Estimates from a network trained on simulations for known or invented materials (not calculations).

ZrTaGa₂ (#38) by ML-r2SCAN -> average interband ε₂ between 800 and 2500 nm 24.5
Cu₉Ga₂Ge (#123) by ML-r2SCAN -> average interband ε₂ between 800 and 2500 nm 25.4
Er₃Mn₂FeCo₃Ni₃ (#216) by ML-r2SCAN -> average interband ε₂ between 800 and 2500 nm 32.9
TaTb9 (P4/mmm) by ML-r2SCAN -> average interband ε₂ between 800 and 2500 nm 36.7
Cu₂HfIr (#63) by ML-r2SCAN -> average interband ε₂ between 800 and 2500 nm 27.8
BaSr₃Ca₂Sn₁₀ (#42) by ML-r2SCAN -> average interband ε₂ between 800 and 2500 nm 30.8
Pt₃PdFe₈ (#139) by ML-r2SCAN -> average interband ε₂ between 800 and 2500 nm 31.7
Mn₁₂Cr₁₅GaNi₂Hg₄Pt (#47) by ML-r2SCAN -> average interband ε₂ between 800 and 2500 nm 25.0
PdAg (#123) by ML-r2SCAN -> average interband ε₂ between 800 and 2500 nm 12.7
Sn3AuO (Pm-3m) by ML-r2SCAN -> average interband ε₂ between 800 and 2500 nm 42.9
LaSn₂ (#70) by ML-r2SCAN -> average interband ε₂ between 800 and 2500 nm 40.9
In₄NiSbRu (#166) by ML-r2SCAN+rVV10 -> average interband ε₂ between 800 and 2500 nm 31.9
La₂₁Y₃Ge₄P₈Se₁₂ (#115) by ML-r2SCAN+rVV10 -> average interband ε₂ between 800 and 2500 nm 5.5
Ca₂WPt₃Ge₄ (#115) by ML-r2SCAN -> average interband ε₂ between 800 and 2500 nm 31.8
Li₂La₆Mg₃Ge₈ (#216) by ML-r2SCAN -> average interband ε₂ between 800 and 2500 nm 18.9
LaLuO₂ (#166) by ML-r2SCAN -> average interband ε₂ between 800 and 2500 nm 29.5
Y6Np3SbS2 (Fm-3m) by ML-r2SCAN+rVV10 -> average interband ε₂ between 800 and 2500 nm 29.2
C₂Al₃Ru (#229) by ML-r2SCAN -> average interband ε₂ between 800 and 2500 nm 20.9
Hf₃ZrSc₃Nb₁₆In (#44) by ML-r2SCAN -> average interband ε₂ between 800 and 2500 nm 61.1
Ca₃Ag₅Ga₆ (#71) by ML-r2SCAN -> average interband ε₂ between 800 and 2500 nm 49.0
BaAl4Sb2 (C2/m) by ML-r2SCAN+rVV10 -> average interband ε₂ between 800 and 2500 nm 27.9
Na₄Er₄Al₂SnPt₄ (#157) by ML-r2SCAN -> average interband ε₂ between 800 and 2500 nm 27.8
Ag₄Pd₃Sn (#71) by ML-r2SCAN -> average interband ε₂ between 800 and 2500 nm 30.6
SrNiBi2 (R-3m) by ML-r2SCAN -> average interband ε₂ between 800 and 2500 nm 30.0
Sr₂NiAgP₂ (#187) by ML-r2SCAN -> average interband ε₂ between 800 and 2500 nm 10.0
LaSc2Cu4Al (R-3m) by ML-r2SCAN -> average interband ε₂ between 800 and 2500 nm 45.7
LaGa₁₆Co₄Ag₄Ir₃ (#25) by ML-r2SCAN -> average interband ε₂ between 800 and 2500 nm 33.9
Sc₂PdCu₂La₂Al (#115) by ML-r2SCAN -> average interband ε₂ between 800 and 2500 nm 35.3
Mn3Fe4Ag15Ir12Pt (Pmmn) by ML-r2SCAN -> average interband ε₂ between 800 and 2500 nm 55.5
Sr8FeNi7Bi7As (P-3m1) by ML-r2SCAN+rVV10 -> average interband ε₂ between 800 and 2500 nm 18.5
Ti₃SbSe₈ (#166) by ML-r2SCAN+rVV10 -> average interband ε₂ between 800 and 2500 nm 10.6
Ag₂In₈Ga₃ (#65) by ML-r2SCAN -> average interband ε₂ between 800 and 2500 nm 85.6